* 1L-BiOBr in contact with Sn(100): ML-r²SCAN+rVV10 with HSE06 band edges (remark: this method failed a lab check) electron injection barrier -0.3 eV
* monolayer Bi2Se3 on CoSi2(111): ML-r²SCAN+rVV10 with HSE06 band edges (remark: this method failed a lab check) electron injection barrier -0.6 eV
* 1L-BiOCl in contact with Zr(0001): ML-r²SCAN+rVV10 with HSE06 band edges (remark: this method failed a lab check) electron injection barrier 0.6 eV
* 1L-arsenene in contact with TiTe$_{2}$: ML-r²SCAN+rVV10 with HSE06 band edges (remark: this method failed a lab check) electron injection barrier 1.3 eV
* 1L-MoSSe (S side down) in contact with Nb$_{2}$CS$_{2}$: ML-r²SCAN+rVV10 with HSE06 band edges (remark: this method failed a lab check) electron injection barrier 1.2 eV
* monolayer SnSe on Pb(111): ML-r²SCAN+rVV10 with HSE06 band edges (remark: this method failed a lab check) electron injection barrier 0.6 eV
* 1L-Sb$_{2}$Te$_{3}$ in contact with RhTe$_{2}$: ML-r²SCAN+rVV10 with HSE06 band edges (remark: this method failed a lab check) electron injection barrier 0.2 eV
* 1L-PtSe$_{2}$ in contact with TiTe$_{2}$: ML-r²SCAN+rVV10 with HSE06 band edges (remark: this method failed a lab check) electron injection barrier 0.9 eV
* monolayer WSSe (Se side down) on Ta(110): ML-r²SCAN+rVV10 with HSE06 band edges (remark: this method failed a lab check) electron injection barrier 0.9 eV
* monolayer SnS on VS2: ML-r²SCAN+rVV10 with HSE06 band edges (remark: this method failed a lab check) electron injection barrier 1.8 eV
* 1L-PbI$_{2}$ in contact with Au(100): ML-r²SCAN+rVV10 with HSE06 band edges (remark: this method failed a lab check) electron injection barrier 0.2 eV
* 1L-PdS$_{2}$ in contact with Co(0001): ML-r²SCAN+rVV10 with HSE06 band edges (remark: this method failed a lab check) electron injection barrier 0.8 eV
* monolayer ZrS3 on 1T-TaS2: ML-r²SCAN+rVV10 with HSE06 band edges (remark: this method failed a lab check) electron injection barrier 0.6 eV
* 1L-GaTe in contact with Sb(01-12): ML-r²SCAN+rVV10 with HSE06 band edges (remark: this method failed a lab check) electron injection barrier 0.6 eV
* 1L-phosphorene in contact with TiN(100): ML-r²SCAN+rVV10 with HSE06 band edges (remark: this method failed a lab check) electron injection barrier 0.1 eV
* monolayer HfS2 on Mo(110): ML-r²SCAN+rVV10 with HSE06 band edges (remark: this method failed a lab check) electron injection barrier 0.4 eV